Estimates for ideal, clean interfaces

crystal & theory & remark & work of separation [J/m²] \\
\hline
Sb (0001) on a CrB-structured YSi (010) substrate & ML-predicted r²SCAN+rVV10 & this method has passed no lab check, and failed one on pairs that react & 1.21 \\
cubic LuS (100) on top of rhombohedral SrCN$_{2}$ (11-20) & ML-predicted r²SCAN+rVV10 & this method failed a lab check: work of separation & 0.89 \\
bct Pa (110) on top of orthorhombic RuB$_{2}$ (001) & ML-predicted r²SCAN+rVV10 & - & 5.35 \\
tetragonal V$_{3}$B$_{2}$ (110) on top of cubic MgSe (100) & ML-predicted r²SCAN+rVV10 & this method failed a lab check: work of separation & 1.88 \\
F-43m CdTe(110) on Pnma GeSe(001) & ML-predicted r²SCAN+rVV10 & - & 0.22 \\
Fm-3m LiCl(100) on P63mc CdBr2(0001) [4H polytype] & ML-predicted r²SCAN+rVV10 & - & 0.2 \\
tetragonal Sr$_{2}$TiO$_{4}$ (001) on top of cubic SrMnO$_{3}$ (100) & ML-predicted r²SCAN+rVV10 & - & 2.97 \\
cubic BAs (110) on top of cubic K$_{2}$SnCl$_{6}$ (110) & ML-predicted r²SCAN+rVV10 & - & 0.46 \\